Surrogate-model predictions

ML-HSE06 predicts that the Mg_Al-Na_i pair in θ-Al2O3 (remark: shallow levels aren't counted) has a (+1/0) level measured from the valence band maximum of 0.15 eV.